{"compound": "melt-quenched amorphous Sn0.51Al0.26Ca0.17Zn0.06O1.64", "method": "ML-r2SCAN+rVV10", "remark": "a learned potential made the glass", "Young's modulus E [GPa]": 121}
{"compound": "a-Mo0.77Al0.12Cu0.11", "method": "ML-r²SCAN", "remark": "a learned potential made the glass; the modulus is about 15% above a fully relaxed glass's", "Young's modulus E [GPa]": 163}